Values estimated by a neural network for known or invented materials (not calculations)

| Compound | Symmetry | Case | Functional | Remark | Result |
|---|---|---|---|---|---|
| Ti₂Sc₂LaBa₃N₈ | Cm | - | ML-r²SCAN | - | formation energy -1.50 eV per atom |
| ZnGaAl2 | P63/mmc | (10-12) surface | ML-r²SCAN | - | surface energy 0.71 J/m² |
| Li5NiO4 | Pmmn | (101) surface | ML-r²SCAN | - | surface energy 0.73 J/m² |
| 1L MoSe₂ on a CoSi₂ (111) electrode | - | - | ML-r2SCAN+rVV10 | - | unrelaxed work of separation 0.40 J/m² |
| Ti₃Ca on top of ZrO₂ | - | - | ML-r²SCAN | a learned potential made the glass | unrelaxed work of separation 3.72 J/m² |
| NbRu on top of HfSiO₄ | - | - | ML-r²SCAN | a learned potential made the glass; this method failed a lab check | effective work function 4.25 eV |
| Au₆Pd₇Ag₆Ta₃ | Pc | (2 1 1̄) surface | ML-r²SCAN | - | work function 4.80 eV |
| C8H4N2 | C2/m | - | ML-r2SCAN+rVV10 | - | mean electron effective mass 2.32 electron masses |